Estimates from a network trained on simulations for materials that may not exist:

[ML-r2SCAN+rVV10] amorphous Fe43Pb40Hf17 oxide (remark: a learned potential made the glass): ΔE_f = -2.2 eV atom⁻¹